A fitted model's guesses for possibly hypothetical materials (not simulated directly)

[ML-r2SCAN+rVV10] hexagonal Re(10-10) on top of cubic SnF3(100), fit 2: interface dipole potential step ΔV = -0.74 eV
[ML-r2SCAN+rVV10] rhombohedral KErS2(10-14) on top of tetragonal Ba2SnO4(001): interface dipole potential step ΔV = 1.93 eV
[ML-r2SCAN+rVV10] cubic Si(110) on top of scheelite ZrGeO4(001): interface dipole potential step ΔV = 0.86 eV
[ML-r2SCAN+rVV10] MgCu2-type ScNi2(111) on top of tetragonal InPS4(100): interface dipole potential step ΔV = -1.53 eV
[ML-r2SCAN+rVV10] cubic RbH(110) on top of cubic Ge(110): interface dipole potential step ΔV = -3.36 eV
[ML-r2SCAN+rVV10] P-3m1 Ta2C(0001) on Ibam Ba2ZnBi2(010): interface dipole potential step ΔV = 2.47 eV
[ML-r2SCAN+rVV10] matlockite-type CaHBr(001) on top of cubic MgAl2O4(110): interface dipole potential step ΔV = -0.13 eV
[ML-r2SCAN+rVV10] trigonal PtS2(0001) on top of cubic ZnS(100): interface dipole potential step ΔV = -0.44 eV
[ML-r2SCAN+rVV10] hexagonal Pd2Ge(10-10) on top of cubic CaO(100): interface dipole potential step ΔV = 2.32 eV
[ML-r2SCAN+rVV10] F-43m BeSe(110) on P-3m1 Sm2O2S(0001), fit 3: interface dipole potential step ΔV = 1.66 eV
[ML-r2SCAN+rVV10] tetragonal Hf3Ge2(100) on top of cubic C(110), fit 3: interface dipole potential step ΔV = -2.43 eV
[ML-r2SCAN+rVV10] polar orthorhombic ZrO2(110) on top of trigonal BaZnO2(01-12): interface dipole potential step ΔV = 0.14 eV
[ML-r2SCAN+rVV10] β-BiF3(010) on top of defect chalcopyrite ZnIn2Te4(001), fit 2: interface dipole potential step ΔV = -0.02 eV
[ML-r2SCAN+rVV10] cubic Ca3BiN(110) on top of cubic SnSe(110): interface dipole potential step ΔV = -2.06 eV
[ML-r2SCAN+rVV10] face-centered cubic Al(111) on top of hexagonal CaP(10-10): interface dipole potential step ΔV = 1.44 eV
[ML-r2SCAN+rVV10] trirutile MgSb2O6(001) on top of cubic InP(111)A, fit 3: interface dipole potential step ΔV = 0.89 eV